Estimated by a model fitted to DFT

Compound; Space group; System; Theory; Migration barrier [eV]
YOF; R-3m; S migration by the interstitial mechanism, rhombohedral, charge -2; ML-estimated DFT (r2SCAN); 1.55
SiC; P63mc; Hf migration by the vacancy mechanism, 4H, on Si's site, paired with a vacancy of Si, charge +4; surrogate hybrid DFT (HSE06); 4.45
HfO2; Pca21; Fe migration by the interstitial mechanism, polar orthorhombic, charge +3; ML-estimated DFT (r2SCAN); 2.71
aluminum arsenide; -; interstitial bromine diffusion, q=-1; ML-predicted DFT (r2SCAN); 1.11
tetragonal zirconia; P42/nmc; interstitial antimony diffusion, q=+5; ML-hybrid DFT (HSE06); 2.93
bulk 2H-tungsten diselenide; P63/mmc; interstitial copper diffusion, q=+1; surrogate DFT (r2SCAN); 0.54
ordered crystalline IGZO; P2/m; interstitial hydrogen diffusion, q=-1; ML-predicted DFT (r2SCAN); 0.89
zircon-type ZrSiO4; I41/amd; interstitial indium diffusion, q=+1; ML-estimated hybrid DFT (HSE06); 0.2